Surrogate-model predictions

Crystal, Method, Remark, Work of separation W_sep [J m-2]
rhombohedral Ti8C5(01-15)/hexagonal NbSe2(0001) junction, surrogate r²SCAN+rVV10, -, 2.01
cubic Pb(111)/orthorhombic Rh2S3(100) junction, surrogate r²SCAN+rVV10, this method failed a lab check: work of separation, 1.31
cubic Fe3Si(100)/cubic CsCl(100) junction, surrogate r²SCAN+rVV10, this method failed a lab check: work of separation, 0.65
P-3m1 MgBe2N2(0001) on Fm-3m Mg2Si(111), surrogate r²SCAN+rVV10, -, 0.55